These notes report only estimates from a machine-learned model of what the named methods would give, not calculations or measurements. Some random noise has been added.

Q: What is the ML-HSE06 pair dissociation energy (energy needed to split the neutral pair into isolated neutral defects) for the nearest-neighbour pair of an interstitial Sc atom and Nb substituting for Al in α-Al2O3? A: about 2.21 eV.
Estimated binding energy for rock-salt MgO containing the Co_i defect and the V_O defect as nearest neighbours (remark: all defects neutral) (ML-HSE06): about 4.8 eV.
[ML-r2SCAN] The segregation energy (energy change on moving the dopant from inside the semiconductor to its most stable interface site) for a single Ti interstitial placed at the W (bcc)-on-SiGe(110) interface (remark: an idealized interface) is -2.0 eV.
Result for the 1NN complex of the O vacancy with one Cd atom in place of a host Hf atom in HfZrO4 (Pc), ML-HSE06 level, neutral complex binding energy: about 5.9 eV.
ML-HSE06 binding energy (neutral pair relative to its separate neutral parts, positive if bound) for one Pd atom in place of a host Si atom and La on the Si sublattice in adjacent positions in the SiGe, ordered as zinc blende (the real alloy is random) lattice: about 1.38 eV.
Within ML-r2SCAN, the bulk-to-interface transfer energy (dopant energy at the best interface site minus that in the semiconductor) for a single Li interstitial at the plane of contact between NiSi and Ge(110) (remark: an idealized interface) comes to about -0.8 eV.
Here the interfacial work of separation (both surfaces relaxed, impurity retained by the one that binds it more strongly) for the W(110)/Ta-ended TaN(0001) (tungsten carbide structure) interface after the addition of 6.2e14 F atoms per square centimetre (remark: not checked against measurements) is given by ML-r2SCAN as 2.1 J/m².
If you need the neutral-pair binding energy for the 1NN complex of a single Cr interstitial with Te at a site normally held by N in β-Si3N4, ML-HSE06 gives about -0.5 eV.
Note that the ML-r2SCAN interfacial segregation energy for CaGe on Si(001) with Be substituting for Si at the interface (remark: an idealized interface) is -1.3 eV.
For interstitial Sc at the junction of amorphous Al2Mg2O5 and Si(001) (remark: an idealized interface; a learned potential made the glass), we find the ML-r2SCAN minimum segregation energy (interface minus semiconductor interior, at the most favourable site) to be -2.0 eV.
The ML-r2SCAN result for the interface segregation energy (referenced to the dopant inside the semiconductor, negative if the best interface site attracts it) of Ge substituting for Si at the interface between Ni5Ga3 (relaxed from COD 1523251) and Si(111) (remark: an idealized interface) is about 0.3 eV.
